Calculated results with some random noise added

approximate HSE06 hybrid DFT gives the C_{O}–Nb_{Hf} center in baddeleyite-type hafnium(IV) oxide a (1−/2+) thermodynamic transition level below the conduction band edge of 2.47 eV.
approximate HSE06 hybrid DFT predicts that the Mn_{Ga}–S_{N} center in gallium mononitride has a (0/1+) thermodynamic transition level above the valence band edge of 0.85 eV.
approximate HSE06 hybrid DFT predicts that the Ge_{Si}–Ti_{Si} center in 4H-carborundum has a binding energy (> 0 is attractive) for Ge_{Si}× + Ti_{Si}× -> (Ge_{Si}–Ti_{Si})× of -0.03 eV.